Surrogate-model predictions

| crystal | space group | case | method | remark | result |
|---|---|---|---|---|---|
| wurtzite AlN | - | Al vacancy next to Li on the Al sublattice | estimated HSE06 | - | pair binding energy (Li_Al(-2) + v_Al(-1) → Li_Al–v_Al(-3)) -0.65 eV |
| BN | F4̄3m | vanadium interstitial adjacent to a C-for-N substitution | estimated HSE | shallow levels aren't counted | (0/+1) donor level above the valence band 3.99 eV |
| low quartz (SiO2) | - | one C atom in an interstitial position next to Ge on the Si sublattice | ML-predicted HSE06 | shallow levels aren't counted | charge transition level (-1/-2) below the conduction band minimum 1.98 eV |
| WS2 | P63/mmc | interstitial Y diffusion, bulk 2H, charge +3 | estimated r2SCAN | - | migration energy 1.56 eV |
| diamond cubic Si | Fd-3m | Cr_i interstitial beside a Pd_Si substitution | ML-estimated HSE06 | - | E_B (neutral) 1.64 eV |
| wurtzite BeO | - | nearest-neighbor pair of Br in place of one O atom and substitutional Ba on the Be sublattice | ML-predicted HSE06 | - | fixed-charge binding energy (q = -1) 1.8 eV |
| bulk 2H-WSe2 | - | nearest-neighbor pair of scandium at a tungsten site and aluminum substituting for tungsten | ML-predicted HSE06 | shallow levels aren't counted | transition level above valence band (-1/-2) 0.74 eV |
| C | Fd-3m | vacancy-mediated yttrium diffusion, diamond-cubic, on C's site, paired with a vacancy of C, charge -2 | ML-predicted r2SCAN | - | rate-limiting migration barrier 8.78 eV |
| HfSiO4 | I41/amd | nearest-neighbor pair of substitutional Sc on the Si sublattice and an In atom occupying a Hf site | estimated HSE06 | - | reaction energy gain for In_Hf(-1) + Sc_Si(-1) → In_Hf–Sc_Si(-2) -0.29 eV |
| germanium | - | Bi occupying one Ge site adjacent to an extra Co atom between lattice sites | surrogate HSE06 | - | binding energy (positive if they attract) (Fermi level at the conduction band's bottom) -0.09 eV |
| monoclinic ZrO2 | P21/c | complex of the O vacancy and a Mn interstitial | ML-estimated HSE06 | - | Fermi-level-dependent binding energy at mid-gap 0.24 eV |
| SiGe, ordered as zinc blende (the real alloy is random) | - | Au at a site normally held by Ge and Li at an interstitial site on neighbouring sites | ML-estimated HSE06 | - | pair binding energy (Au_Ge(0) + Li_i(+1) → Au_Ge–Li_i(+1)) 0.34 eV |
| NiSi2 | - | Sb_Si bound to a nearest-neighbour Si vacancy, fluorite-type | surrogate r2SCAN | - | migration enthalpy 1.71 eV |
| m-HfO2 | - | nearest-neighbor pair of a N interstitial and Na on the Hf site | estimated HSE06 | shallow levels aren't counted | thermodynamic charge transition level (+3/+2) from the valence band 0.24 eV |
| α-Al2O3 | - | Na substituting for Al and substitutional Li on the Al site side by side | ML-HSE06 | - | defect-pair binding energy for Li_Al(0) + Na_Al(0) → Li_Al–Na_Al(0) 1.8 eV |
| quartz-type GeO2 | - | S on O's site next to interstitial O | ML-HSE06 | - | reaction energy gain for S_O(+1) + O_i(0) → S_O–O_i(+1) 2.58 eV |
| MgO | Fm-3m | diffusing Be interstitials, q = 0, rock-salt | ML-predicted r2SCAN | - | migration barrier 1.8 eV |
| zinc-blende GaAs | - | Ga_As-Mn_i pair | estimated HSE06 | - | reaction energy gain for Ga_As(-1) + Mn_i(+1) → Ga_As–Mn_i(0) 1.59 eV |
| cubic InP | F-43m | Ge on In's site next to interstitial O | ML-predicted HSE06 | - | energy gain upon Ge_In(+1) + O_i(0) → Ge_In–O_i(+1) 0.23 eV |
| 3C-GaP | - | 1NN complex of the Sc-on-Ga substitution with a single Al atom replacing Ga | surrogate HSE06 | - | neutral-state association energy 0.01 eV |
| bixbyite In2O3 | Ia-3 | nearest-neighbour configuration of a single C interstitial and Ga at a site normally held by In | ML-HSE06 | - | binding energy (positive if they attract) (between neutral defects) 0.7 eV |
| CaF2 | Fm-3m | interstitially diffusing Ge in charge state +2, fluorite-type | estimated HSE06 | - | rate-limiting migration barrier 1.62 eV |
| α-GaN | - | nitrogen interstitial beside a Sc_Ga substitution | ML-estimated HSE06 | - | energy lowering upon pairing, Sc_Ga(0) + N_i(-1) → Sc_Ga–N_i(-1) 0.68 eV |
| wurtzite ZnO | - | O vacancy beside Mn replacing a Zn atom | estimated HSE06 | - | binding energy (positive if they attract) (Mn_Zn(0) + v_O(+2) → Mn_Zn–v_O(+2)) 0.29 eV |